Crystal  Space group  Functional  Result
PoUO4  Pnma  ML-DFT-HSE06  electronic permittivity 5.51
P2O2F3  C2/c  ML-DFT-HSE06  electronic permittivity 2.31
Sn3In4O12  P-1  ML-DFT-r2SCAN  electronic permittivity 4.42
UZnMgF8  I-4  ML-r2SCAN+U and HSE06  electronic permittivity 2.29
YbBO3  P1  ML-r2SCAN and r2SCAN+rVV10  electronic permittivity 3.58
Sn2Ba3Sb4  Pbcm  ML-r2SCAN+rVV10 and HSE06  electronic permittivity 12.5
AlPr2O3N  Immm  ML-DFT-r2SCAN  electronic permittivity by r2SCAN 5.67
ZnSiAs2  I-42d  ML-DFT-r2SCAN  electronic permittivity 11.0
fergusonite NbCeO4  -  ML-r2SCAN+U and HSE06  electronic permittivity 4.40
In3CuP2Se2  Cmm2  ML-DFT-r2SCAN  electronic permittivity by r2SCAN 10.6
Ca2Pd3O8  R-3m  ML-DFT-HSE06  electronic permittivity 5.44
La2O2Te  I4/mmm  ML-DFT-r2SCAN  electronic permittivity by r2SCAN 6.12
CuNi3O4  Cmmm  ML-DFT-HSE06  electronic permittivity 5.26
TiCr3Ag3S8  Cm  ML-DFT-HSE06  electronic permittivity 8.8
KSrMnSbO6  F-43m  ML-DFT-r2SCAN  electronic permittivity by r2SCAN 6.23
C3H12B5NO10  P-1  ML-DFT-HSE06  electronic permittivity 2.31
Na2ZnGeO4  Pc  ML-DFT-r2SCAN  electronic permittivity by r2SCAN 2.85
Ni3CaNa4F12  P-1  ML-DFT-HSE06  electronic permittivity 2.10
In15Nb3Ba7O37  P2/m  ML-r2SCANh  electronic permittivity 4.04
SmNaP4O12  C2/c  ML-DFT-HSE06  electronic permittivity 2.51
NaInO2  R-3m  ML-DFT-r2SCAN  electronic permittivity 3.51
WCu2S4  R32  ML-DFT-r2SCAN  electronic permittivity 5.93
Ni3Fe2LuRb3O9  P-1  ML-DFT-HSE06  electronic permittivity 3.69
CdBaO2  Pnma  ML-r2SCANh  electronic permittivity 4.36